Compound; Symmetry; Theory; Result
In7YO12; R3, rhombohedral; ML-r2SCAN meta-GGA; effective mass (holes) 5.6 m0
Sr3C3Te; P-6m2, hexagonal; ML-r2SCAN meta-GGA; effective mass (holes) 0.73 m0
CsBaAuTa2O8; Cc; ML-r2SCAN meta-GGA; effective mass (holes) 2.87 m0
SnCrAuS4; P-1, triclinic; ML-r2SCAN meta-GGA; effective mass (holes) 0.93 m0
LiSb3O4Cl2; Amm2; ML-r2SCAN meta-GGA; effective mass (holes) 1.41 m0
ScSb3S6; P21/m; ML-r²SCAN+rVV10; effective mass (holes) 1.10 m0
Al2SiCN2; Cmc21, orthorhombic; ML-r2SCAN meta-GGA; effective mass (holes) 1.42 m0
CaAg2Br4; I4/mmm, tetragonal; ML-HSE06 with spin-orbit coupling where it matters, averaged at 300 K, over all directions; average hole effective mass (HSE06) 1.14 m0
La2SbO5Cl; P21/c, monoclinic; ML-r2SCAN meta-GGA; effective mass (holes) 4.4 m0
AlGaSe2S; P-3m1, trigonal; ML-r²SCAN+rVV10; effective mass (holes) 1.20 m0
Pb5Y2Al2ZrO13; P63/mmc; ML-r2SCAN meta-GGA; effective mass (holes) 1.66 m0
MgCu2GeSe4; I-42m, tetragonal; ML-r²SCAN+rVV10; effective mass (holes) 0.76 m0
LiTa3O8; P1; ML-r2SCAN meta-GGA; effective mass (holes) 3.6 m0
RbLiC2; P4/nmm; ML-r2SCAN meta-GGA; effective mass (holes) 2.78 m0
VGa26N27; Fm-3m, cubic; ML-r2SCAN meta-GGA; effective mass (holes) 3.8 m0
Rb2LuScSe4; P21; ML-r²SCAN+rVV10; effective mass (holes) 0.68 m0
RbNa2NbO4; I-42m; ML-r2SCAN meta-GGA; effective mass (holes) 7.1 m0
Mg4Zn2As2Te3; R-3m; ML-r²SCAN+rVV10; effective mass (holes) 0.58 m0
BiCdBaK2Sb; P2/m, monoclinic; ML-r²SCAN+rVV10; effective mass (holes) 0.58 m0
BiSbP4S12; P1, triclinic; ML-r²SCAN+rVV10; effective mass (holes) 2.51 m0
AgCd2InSe2S2; Cm; ML-r²SCAN+rVV10; effective mass (holes) 0.66 m0
In2TlK3Br12; P-1, triclinic; ML-r²SCAN+rVV10; effective mass (holes) 6.2 m0
copper metavanadate (CuV2O6); C2/c, monoclinic; ML-r²SCAN+U; effective mass (holes) 9.3 m0
Ba3Sr9TeSe3O8; P-3m1; ML-r²SCAN+rVV10; effective mass (holes) 1.03 m0
Cs3NiO3; P-1; ML-r²SCAN+U+rVV10; effective mass (holes) 16.9 m0
Sr3Co(CN)3; P63/m; ML-r2SCAN meta-GGA; effective mass (holes) 4.1 m0
MgHfCl6; Fm-3m; ML-r2SCAN meta-GGA; effective mass (holes) 1.76 m0
Mg4RaBa7SbAs7; P31m, trigonal; ML-r²SCAN+rVV10; effective mass (holes) 0.79 m0
NpYSrO6; P-31c, trigonal; ML-r2SCAN meta-GGA; effective mass (holes) 3.7 m0
CrTiO4H; Pmc21, orthorhombic; ML-r²SCAN+U; effective mass (holes) 4.4 m0
lithium scandium tetrafluoride (LiScF4); Pbcn, orthorhombic; ML-r2SCAN meta-GGA; effective mass (holes) 10.8 m0
YGePd2Br7F6; R3, rhombohedral; ML-r2SCAN meta-GGA; effective mass (holes) 2.37 m0